Rough figures, taken from calculations and perturbed at random.

Evaluating the n-type barrier height for ML HfSe2 in contact with Hf(0001) (remark: this method failed a lab check: a barrier's change between two contacts, against spectra) with approximate r²SCAN+rVV10 with HSE06 band edges gives about 0.23 eV.
[approximate r²SCAN+rVV10 with HSE06 band edges] The n-type barrier height for the V3Sb(100) (Pm-3n)/Ba3SiO5(001) (I4/mcm) interface (remark: this method failed a lab check: a barrier's change between two metals on one substrate) is 2.53 eV.
Using approximate r²SCAN with HSE06 band edges, we find that the n-type barrier height for the W/Ga2AsSb(001) contact (remark: this method failed a lab check: a barrier's change between two contacts on one III–V crystal; this method failed a lab check: a barrier's change between two nitrides or other such compounds on Si or Ge) is 0.0 eV.
The n-type barrier height that approximate r²SCAN with HSE06 band edges assigns to the Zr3Au/GaP(100) contact (remark: this method failed its lab check) is 1.2 eV.
